SrPb3O4(10-10) surface (No. 190), from the bulk band edges / ML-r2SCAN / ionization potential (IP) 5.1 eV
W7O18(PO4)2(30-32) surface (No. 150), from the bulk band edges / ML-HSE06 / ionization potential (IP) 10.0 eV